The numbers that follow are not calculations or measurements: all are machine-learned estimates of what the specified method would give. Some random noise has been added.

In the ML-predicted HSE06 description of the nearest-neighbour pair of the vanadium-on-Si substitution and a single Cu atom replacing Ge in SiGe, the pair binding energy (energy of the isolated neutral defects minus that of the neutral pair) is 1.6 eV.
The value we adopt for the ML-predicted HSE06 interstitial binding energy (relative to the existing neutral cluster and a distant neutral interstitial, positive if bound) of an interstitial Cu atom bound to the vacancy-dopant cluster Sb2V in silicon is about 3.2 eV.
Modelling a single Cr interstitial as a nearest neighbour of Ge occupying one Si site in silicon with ML-predicted HSE06, one finds that the defect binding energy (pair and separate parts all uncharged, positive means bound) is -0.1 eV.
ML-predicted HSE06 puts the defect-pair binding energy (all species neutral, positive for attraction) for the nearest-neighbour pair of substitutional C on the Ge site and the Zn_i defect in SiGe (F-43m) at 0.6 eV.
